Estimates from a network trained on simulations (not first-principles results)

With ML-r2SCAN+rVV10, we obtain for single-layer bismuth telluride/Ta2Se an unrelaxed W_sep of 0.3 J/m^2.

With an ML model of a learned potential, we obtain for AlTaTeOx glass (Al:Ta:Te = 61:32:7) a mass per unit volume of 4.9 g/cc.

With ML-r2SCAN+rVV10 with HSE06 band edges, we obtain for zirconium carbide (100) on a calcium titanate (100) substrate (remark: this method failed a lab check) a Schottky barrier height for electrons of 0.3 eV.

Calculations on Bi2CuSbS5 (space group Cmc21) with ML-r2SCAN+rVV10 yield an effective mass of holes of 1.1 m0.

Calculations on a (110)-oriented surface of MgGeAs2 (space group I-42d) with ML-RPBE yield a RPBE ΔE_ads(*H) of 0.1 eV.

Calculations on Ag3Sn/CdZnTe2(001) with ML-DFT-r2SCAN yield an interfacial energy γ of 0.5 J/m^2.

With ML-r2SCAN+rVV10, we obtain for Sr–Te–Se glass (40 at.% Sr, 38 at.% Te and 22 at.% Se) (remark: a learned potential made the glass) a density (d) of 4.9 g/cc.

With ML-r2SCAN+rVV10 with HSE06 band edges, we obtain for antimony(0001) deposited on potassium bromide (110) a Schottky barrier height for electrons of 3.0 eV.

With ML-DFT-PBEsol, we obtain for Fe2Ni6Ge2B3 (space group Imm2) a ρ(300 K) of 55 μΩ-cm.

Calculations on Bi2Mg8Te5 (space group P3m1) with ML-r2SCAN+rVV10 yield a me* of 0.22 m0.

With ML-r2SCAN+D4, we obtain for Mn5Se2 (space group I4/mmm) a shear modulus G of 24 GPa.

Calculations on CeVO4 (space group P6222) with ML-DFT-HSE06 yield a predicted band-gap energy of 2.5 eV.

With ML-r2SCAN with HSE06's shift, we obtain for amorphous Si67N14Mg13Y6 oxynitride with 20% N (remark: a learned potential made the glass; this method failed a lab check) a predicted Tauc-plot optical bandgap of 5.3 eV.

With ML-DFT-r2SCAN, we obtain for a (10-13)-oriented surface of MgNb2Ta3 (space group P-3m1) an electron work function of 4.0 eV.

With ML-DFT-HSE06, we obtain for Bi3B4 (space group C2/m) a predicted band-gap energy of 0.0 eV.

With ML-r2SCAN with HSE06 band edges, we obtain for dicopper antimonide/AlGaN2(000-1) (remark: this method failed a lab check) a Schottky barrier height for electrons of 2.5 eV.